Surrogate-model predictions

TbHg(111) deposited on BaSi2O5(100) was studied in ML-estimated r²SCAN+rVV10 (remark: this method failed a lab check: work of separation), where its separation work equals 1.1 J/m^2.

Within ML-estimated r²SCAN+rVV10, P63/mmc Co(10-11) on Fm-3m NbC(100) is found to have a separation work of 3.3 J/m^2.